Crystal  Symmetry  Functional  Energy separation of the spin-split valence bands [meV]
BGaP2S8  P222  ML-r2SCAN+SOC  0.03
gadolinium aluminum carbide GdAl3C3  P63/mmc  ML-r2SCAN+SOC  0.01
Cr2O4S8Sr5  Cmce  ML-r2SCAN+SOC  0.00
BaHfOSeTe  P2/m  ML-r2SCAN+SOC  0.00
lanthanum bismuth oxide La4Bi2O9  P1  ML-r2SCAN+SOC  13.68
F6RaSe  R-3m  ML-r2SCAN+SOC  0.00
Na2MoSe4  Pnma  ML-r2SCAN+SOC  0.00
Cs3SrCd2Br9  P-3m1  ML-r2SCAN+SOC  0.00
strontium gallium antimonide Sr5Ga2Sb6  Pbam  ML-r2SCAN+SOC  0.00
RbSbB2Se6  Cc  ML-r2SCAN+SOC  27.67
barium tin sulfide Ba3SnS5  I4/mcm  ML-r2SCAN+SOC  0.00
Sr2CaSe3  P-3m1  ML-r2SCAN+SOC  0.00